# ML estimates

Compound	Space group	System	Theory	Solution energy relative to the elemental solute [eV]
zirconium	No. 194	copper dissolved at low concentration	ML-r2SCAN	0.58
Cr	Im-3m	dilute Pd solute	ML-r2SCAN	0.51
niobium	-	silver dissolved at low concentration	ML-r2SCAN	0.70
copper	-	cobalt dissolved at low concentration	ML-r2SCAN	0.53
hcp osmium	-	rhodium dissolved at low concentration	ML-r2SCAN	0.25
tin	No. 12	silver dissolved at low concentration	ML-r2SCAN+rVV10	0.57
nickel	-	molybdenum dissolved at low concentration	ML-r2SCAN	0.09
palladium	-	ruthenium dissolved at low concentration	ML-r2SCAN	0.49
platinum	-	silicon dissolved at low concentration	ML-r2SCAN	-1.40
hafnium	No. 194	manganese dissolved at low concentration	ML-r2SCAN	0.42